Si22.8Sr10.8Al5O56.5N4.9 glass | an ML model of a learned potential | volumetric mass density: 3.08 g/cc
CsNaN2Ag4Se2O6 (P-1) | ML-r2SCAN meta-GGA | total (electronic + ionic) dielectric constant: 7.9
Pd(100)–ML ZrS2 interface | ML-r2SCAN+rVV10 with HSE06 band edges (remark: this method failed a lab check) | n-type Schottky barrier: 0.63 eV
gallium bismuth tantalum lead oxide glass (Ga0.4Bi0.34Ta0.17Pb0.09O1.625) | ML-r2SCAN meta-GGA (remark: a learned potential made the glass) | low-frequency dielectric constant: 19.6